## Li4NBr in R-3m
ML-r²SCAN results
E_form: -0.89 eV/atom

## MoS₂ monolayer/VN (100)
ML-r²SCAN+rVV10 with HSE06 band edges results
remark: this method failed a lab check
electron Schottky barrier: 0.22 eV

## cubic Cs₂NaYBr₆ in No. 225
ML-r²SCAN+rVV10 results
conduction-band effective mass: 1.82 m_e

## ZrSe₂ (0001) [P3̄m1] covered by Nd₂O₂S (0001) [P3̄m1]
ML-r²SCAN+rVV10 with HSE06 band edges results
remark: 4f levels left out
valence band offset ΔEv (positive if lower in ZrSe₂): 0.02 eV